Estimates, from a fitted model

Columns: ML-estimated volume per atom [Å^3]; ML-estimated energy of formation [eV/atom]
K2O25S4U4 = 14.87, -2.43
NpH8C4Cl2Se3 = 15.06, -0.37
Ag3U = 20.0, 0.03
O10Sc2Th = 12.58, -2.49
F2O7P2SiU = 14.53, -2.99
PuS6W2 = 19.95, -1.08
USnGe = 23.1, -0.41
NiPo = 19.83, -0.10
PuV2 = 17.44, -0.01
F3H2O3PU = 13.28, -2.59
K3LiO6Th2 = 16.93, -2.93